Surrogate-model predictions

estimated HSE06 gives a complex of boron replacing gallium and rhenium replacing gallium in gallium antimonide (remark: shallow levels aren't counted) a (2+/1+) CTL above the VBM of 0.06 eV. ML-predicted HSE06 gives Ge on Zr's site next to Na on Zr's site in monoclinic ZrO2 (P21/c) an E_bind (positive means attraction) for Fermi energy at the conduction band edge of -0.71 eV. ML-estimated HSE06 predicts that Br_i migration in gallium nitride (triply positive) has a migration barrier of 1.49 eV. ML-predicted HSE06 predicts that a complex of niobium replacing silicon and a copper interstitial defect in α-quartz silica has an E_bind (positive means attraction) for Nb_Si^0 + Cu_i^1- ⇌ (Nb_Si–Cu_i)^1- of 1.42 eV. ML-estimated HSE06 predicts that a complex of tin replacing aluminum and titanium replacing aluminum in aluminum nitride (remark: shallow levels aren't counted) has a (1+/0) CTL above the VBM of 4.14 eV. estimated HSE06 predicts that a complex of arsenic replacing yttrium and fluorine replacing oxygen in cubic yttrium oxide (Ia-3, no. 206) (remark: shallow levels aren't counted) has a (1−/3−) CTL above the VBM of 4.89 eV. ML-HSE06 gives a complex of indium replacing aluminum and tungsten replacing aluminum in theta-alumina (C2/m, no. 12) an E_bind (positive means attraction) for In_Al^0 + W_Al^1+ ⇌ (In_Al–W_Al)^1+ of 0 eV. surrogate HSE06 predicts that a complex of a carbon-site vacancy and a potassium interstitial defect in 4H-silicon carbide (remark: shallow levels aren't counted) has a (2+/1+) CTL above the VBM of 1.14 eV. surrogate HSE06 predicts that a complex of arsenic replacing hafnium and an oxygen-site vacancy in m-hafnium oxide has an E_bind (positive means attraction) for As_Hf^3- + V_O^0 ⇌ (As_Hf–V_O)^3- of 2.07 eV. ML-estimated HSE06 predicts that a complex of strontium replacing lanthanum and tantalum replacing lanthanum in hexagonal lanthanum oxide has an E_bind (positive means attraction) for Fermi energy at mid-gap of 0.44 eV. surrogate HSE06 gives a complex of substitutional aluminum and substitutional palladium in silicon an E_bind (positive means attraction) for Al_Si^1- + Pd_Si^1+ ⇌ (Al_Si–Pd_Si)^0 of 0.91 eV. ML-HSE06 gives a complex of nitrogen replacing oxygen and tin replacing zinc in IGZO (P2/m, no. 10) (ordered alloy) (remark: shallow levels aren't counted) a (5+/4+) CTL above the VBM of 0.22 eV. surrogate HSE06 gives In on Ga's site next to Se on O's site in β-Ga2O3 (C2/m) an E_bind (positive means attraction) for In_Ga^0 + Se_O^4+ ⇌ (In_Ga–Se_O)^4+ of -0.13 eV. estimated HSE06 gives a complex of rhenium replacing hafnium and a silicon-on-hafnium antisite in hafnium silicate (I4_1/amd, no. 141) an E_bind (positive means attraction) for Re_Hf^3+ + Si_Hf^0 ⇌ (Re_Hf–Si_Hf)^3+ of 0.15 eV. estimated r²SCAN predicts that Mn_i migration in cuprite cuprous oxide (Pn-3m, no. 224) (doubly positive) has a migration barrier of 0.44 eV. estimated HSE06 gives a complex of niobium replacing magnesium and a copper interstitial defect in magnesium oxide an E_bind (positive means attraction) for Nb_Mg^3+ + Cu_i^2+ ⇌ (Nb_Mg–Cu_i)^5+ of -1.96 eV.